Estimated by a model fitted to DFT

a film of Pd (111) on O-terminated PtCoO2 (0001) was studied in estimated r2SCAN+rVV10 (remark: this method has passed no lab check, and failed one on pairs that react), where its work of separation equals 2.88 J/m².

Within estimated r2SCAN+rVV10, R-3 La4Ti3O12 (01-12) deposited on I-4 InPS4 (100) is found to have a work of separation of 0.41 J/m².

Pm-3n V3Si (110) deposited on I-42m V3S (110) was studied in estimated r2SCAN+rVV10, where its work of separation equals 4.51 J/m².

Pnma NiGe (001) deposited on R-3m RbErS2 (0001) was studied in estimated r2SCAN+rVV10 (remark: this method failed a lab check: work of separation), where its work of separation equals 0.31 J/m².

Ir(001) on YF3(001) (β-YF3 structure) was studied in estimated r2SCAN+rVV10 (remark: this method failed a lab check: a work of adhesion's change between two substrates), where its work of separation equals 0.89 J/m².

Within estimated r2SCAN+rVV10, Pm-3m TiRu(111) on Fd-3m Si(100) (remark: this method failed a lab check: work of separation) is found to have a work of separation of 4.78 J/m².

P4/mbm Mo3B2 (201) deposited on P-4m2 AlInAs2 (100) [zincblende (110)] was studied in estimated r2SCAN+rVV10 (remark: this method failed a lab check: work of separation), where its work of separation equals 2.2 J/m².

Within estimated r2SCAN+rVV10, P6_3/mmc Sm (0001) deposited on P6_3mc GaN (10-10) (remark: this method failed a lab check: work of separation) is found to have a work of separation of 2.83 J/m².

P6/mmm ThNi2(0001) on I4/m Hf5Te4(110) was studied in estimated r2SCAN+rVV10, where its work of separation equals 2.32 J/m².

Within estimated r2SCAN+rVV10, Pd(111) on WO3(−101) (monoclinic tungsten trioxide structure) (remark: this method failed a lab check: a work of adhesion's change between two substrates) is found to have a work of separation of 0.58 J/m².

Within estimated r2SCAN+rVV10, Pnma MoO3 (100) deposited on Amm2 BaTiO3 (010) is found to have a work of separation of 0.43 J/m².

Cmcm CrB (010) deposited on P6_3/mmc Ti3Al (0001) was studied in estimated r2SCAN+rVV10, where its work of separation equals 5.1 J/m².

Pm-3m TaIr3(100) on P63/mmc Ti(10-10) was studied in estimated r2SCAN+rVV10, where its work of separation equals 5.99 J/m².

Pm-3n V3Si (111) deposited on Fm-3m LaSb (100) was studied in estimated r2SCAN+rVV10, where its work of separation equals 2.11 J/m².

Within estimated r2SCAN+rVV10, Fd-3m ZrW2(111) on I-42d AgInTe2(001) (remark: this method failed a lab check: work of separation) is found to have a work of separation of 3.33 J/m².

Pa-3 PdAs2 (110) deposited on Fm-3m SrF2 (110) was studied in estimated r2SCAN+rVV10 (remark: this method failed a lab check: work of separation), where its work of separation equals 0.4 J/m².